Machine-learning estimates for materials that may not exist

YF3 in P63/m by ML-r2SCAN -> effective hole mass along the crystallographic c axis 5.0 m0
monoclinic Mn3Y3Ba3Si3S17 in P21 by ML-r²SCAN+rVV10 -> effective hole mass along the crystallographic c axis 8.1 m0
orthorhombic NiRaO3 in Pnma by ML-r²SCAN+U+rVV10 -> effective hole mass along the crystallographic c axis 3.1 m0
monoclinic PrCa2SbO6 in Pc by ML-r2SCAN -> effective hole mass along the crystallographic c axis 6.6 m0
tetragonal CuBiBr4 in I41/a by ML-r2SCAN -> effective hole mass along the crystallographic c axis 10.5 m0
La2Te3 in R-3 by ML-r²SCAN+rVV10 -> effective hole mass along the crystallographic c axis 1.40 m0
tetragonal ordered LiI0.75Br0.25 in I-42m by ML-r²SCAN+rVV10 -> effective hole mass along the crystallographic c axis 2.58 m0
MgSc2O4 in P4122 by ML-r2SCAN -> effective hole mass along the crystallographic c axis 4.0 m0
Fr3As2Br9 in P-3m1 by ML-r²SCAN+rVV10 -> effective hole mass along the crystallographic c axis 0.58 m0
U(PO4)Br in Cmcm by ML-r²SCAN+U -> effective hole mass along the crystallographic c axis 4.3 m0
trigonal Sn2BaP2 in P-3m1 by ML-r²SCAN+rVV10 -> effective hole mass along the crystallographic c axis 0.112 m0
tetragonal MoInO4F in P4/nmm by ML-r²SCAN+U -> effective hole mass along the crystallographic c axis 3.6 m0
orthorhombic GaHS in Pnnm by ML-r²SCAN+rVV10 -> effective hole mass along the crystallographic c axis 1.88 m0
rhombohedral KInS2O8 in R32 by ML-r2SCAN -> effective hole mass along the crystallographic c axis 8.8 m0
tetragonal Ag3NaBr4 in I-42m by ML-r²SCAN+rVV10 -> effective hole mass along the crystallographic c axis 1.59 m0
trigonal InYPbCl6 in P-31c by ML-r²SCAN+rVV10 -> effective hole mass along the crystallographic c axis 1.63 m0
triclinic Mn8TeS3Br6Cl2 in P-1 by ML-r²SCAN+rVV10 -> effective hole mass along the crystallographic c axis 3.6 m0
K8InGa7Te16 in P1 by ML-r²SCAN+rVV10 -> effective hole mass along the crystallographic c axis 1.25 m0
orthorhombic Cd3SeTe2 in Fdd2 by ML-r²SCAN+rVV10 -> effective hole mass along the crystallographic c axis 0.76 m0
trigonal Ac2TeSeF2 in P-3m1 by ML-r2SCAN -> effective hole mass along the crystallographic c axis 3.5 m0
monoclinic In5Ho9S21 in C2 by ML-r2SCAN -> effective hole mass along the crystallographic c axis 1.53 m0
Lu3CoO7 in Ama2 by ML-r²SCAN+U -> effective hole mass along the crystallographic c axis 4.2 m0
orthorhombic Cs2TeS2 in Cmc21 by ML-r²SCAN+rVV10 -> effective hole mass along the crystallographic c axis 1.36 m0
rhombohedral CdTl4F6 in R-3c by ML-r²SCAN+rVV10 -> effective hole mass along the crystallographic c axis 3.1 m0